Estimates for ideal, clean interfaces

## Be(0001) on scheelite-type CaWO4(112)
ML-predicted r2SCAN+rVV10 results
remark: this method failed a lab check: a work of adhesion's change between two substrates
reversible work per unit area to separate the interface into two free surfaces: 0.7 J m⁻²

## P63/mmc Mo2GaC(0001) on Ibam SiS2(100)
ML-predicted r2SCAN+rVV10 results
remark: this method failed a lab check: work of separation
work per unit area to separate the interface into two free surfaces: 2.1 J m⁻²

## CuZn(110) on B-terminated aluminium diboride-type TiB2(0001)
ML-predicted r2SCAN+rVV10 results
remark: this method has passed no lab check, and failed one on pairs that react
reversible work per unit area to separate the interface into two free surfaces: 3.7 J m⁻²

## Pd3Te2(110) [Cmcm] deposited on Y2Si2O7(110) [C2/m]
ML-predicted r2SCAN+rVV10 results
remark: this method failed a lab check: work of separation
work per unit area to separate the interface into two free surfaces: 0.6 J m⁻²